Approximate values from a learned model for real and hypothetical materials.

| compound | space group | method | energy at which direct absorption first reaches 1 per micrometre [eV] |
|---|---|---|---|
| Fr10Se4S | R-3m | ML-r2SCAN shifted to the HSE06 gap | 2.58 |
| AgRa3IrO6 | P21 | ML-r2SCAN shifted to the HSE06 gap | 1.54 |
| Co<sub>3</sub>(BO<sub>3</sub>)(NO<sub>4</sub>) | Cm, No. 8 | ML-r2SCAN+U shifted to the HSE06 gap | 3.21 |
| C<sub>6</sub>H<sub>18</sub>FeHgN<sub>4</sub>S<sub>5</sub>Nb<sub>2</sub> | P-1, No. 2 | ML-r2SCAN+rVV10 shifted to the HSE06 gap | 2.31 |